WSi$_{2}$ (110)/1L PdS$_{2}$ was studied in ML-r2SCAN+rVV10, where its unrelaxed work of separation equals 1.85 J/m².
Within ML-r2SCAN+rVV10, VN (100)/1L antimonene is found to have a unrelaxed work of separation of 0.56 J/m².
CuZn (110)/1L PbI$_{2}$ was studied in ML-r2SCAN+rVV10, where its unrelaxed work of separation equals 0.27 J/m².
MoSi$_{2}$ (110)/1L GaS was studied in ML-r2SCAN+rVV10, where its unrelaxed work of separation equals 0.58 J/m².
monolayer HfS2 on Mo(110) was studied in ML-r2SCAN+rVV10, where its unrelaxed work of separation equals 2.07 J/m².
Within ML-r2SCAN+rVV10, Co (0001)/1L α-In$_{2}$Se$_{3}$ (tetrahedral In down) is found to have a unrelaxed work of separation of 2.00 J/m².
Co (0001)/1L SnSe$_{2}$ was studied in ML-r2SCAN+rVV10, where its unrelaxed work of separation equals 3.30 J/m².
Within ML-r2SCAN+rVV10, monolayer PdS2 on CuZn(110) is found to have a unrelaxed work of separation of 1.00 J/m².
Within ML-r2SCAN+rVV10, Au (110)/1L WSSe (Se side down) is found to have a unrelaxed work of separation of 0.73 J/m².
Within ML-r2SCAN+rVV10, TiN (100)/1L ZrS$_{3}$ is found to have a unrelaxed work of separation of 1.31 J/m².
Within ML-r2SCAN+rVV10, Pt (110)/1L antimonene is found to have a unrelaxed work of separation of 3.27 J/m².
Within ML-r2SCAN+rVV10, W (100)/1L BiOI is found to have a unrelaxed work of separation of 1.19 J/m².